These calculated values have been blurred a little, so none is exact.

In approximate HSE, the (0/-1) charge transition level below the CBM associated with a complex of an indium-site vacancy and sulfur incorporated on the phosphorus sublattice in zinc-blende indium monophosphide (remark: S_P–v_In can rearrange into a lower defect) is about 1.1 eV.
We consider a complex of a zinc-site vacancy and silver incorporated on the zinc sublattice in zinc-blende ZnS (F4̄3m, no. 216) (remark: Ag_Zn–v_Zn can rearrange into a lower defect), for which the approximate HSE (-1/-2) charge transition level below the CBM is about 2.03 eV.
For aluminum incorporated on the silicon sublattice in sinoite (disilicon dinitride oxide), the approximate HSE (+1/0) charge transition level below the CBM is 6.77 eV.
For a system consisting of a complex of silicon incorporated on the hafnium sublattice and fluorine incorporated on the oxygen sublattice in ferroelectric orthorhombic hafnium dioxide (remark: some electrons of F_O–Si_Hf(-2) may be the host's own; some electrons of F_O–Si_Hf(-3) may be the host's own), the approximate HSE (-2/-3) charge transition level below the CBM is about 0.9 eV.
The predicted (+1/0) charge transition level below the CBM for C on Si's site next to S on Si's site in diamond cubic Si (Fd-3m), using approximate HSE, is about 0.56 eV.
The value we adopt for the approximate HSE (0/-1) charge transition level below the CBM of N on Se's site next to N on Se's site in 2H-WSe2 (P63/mmc) (remark: N_Se–N_Se(-1) has its parts in two layers) is about 1.22 eV.
When a complex of titanium incorporated on the hafnium sublattice and silicon incorporated on the hafnium sublattice in baddeleyite-type hafnium dioxide is treated with approximate HSE, the (+1/0) charge transition level below the CBM is 4.70 eV.
The entry for a complex of a carbon interstitial and phosphorus incorporated on the carbon sublattice in 4H-carborundum (remark: P_C–C_i(+3) has rearranged away from the named sites) records the approximate HSE (+3/+2) charge transition level below the CBM as about 3.18 eV.
The short answer is that the approximate HSE (0/-2) charge transition level below the CBM for an oxygen interstitial in beta-gallia is 1.2 eV.
Approximate HSE predicts the (+1/-1) charge transition level below the CBM for a silicon-on-nitrogen antisite defect in β-trisilicon tetranitride to be about 2.5 eV.
According to approximate HSE, the (+1/-1) charge transition level below the CBM for silicon incorporated on the scandium sublattice in cubic scandium(III) oxide (Ia3̄, no. 206) equals about 0.47 eV.
Property: (+1/0) charge transition level below the CBM; system: a complex of a carbon interstitial and sulfur at a substitutional site in carbon (Fd3̄m, no. 227) (remark: the host may rearrange around S_C–C_i(0)); approximate HSE value: about 5.0 eV.
The approximate HSE number for the (+1/0) charge transition level below the CBM of nitrogen incorporated on the oxygen sublattice in magnesium monoxide (Fm3̄m, no. 225) is about 5.08 eV.
For the (+1/0) charge transition level below the CBM for a complex of a fluorine-site vacancy and yttrium incorporated on the calcium sublattice in fluorite calcium difluoride, the approximate HSE value is about 2.3 eV.
The short answer is that the approximate HSE (-1/-2) charge transition level below the CBM for a complex of carbon incorporated on the arsenic sublattice and carbon incorporated on the arsenic sublattice in zinc-blende aluminium arsenide (F4̄3m, no. 216) (remark: at or just beyond a band edge in HSE06) is about 1.9 eV.
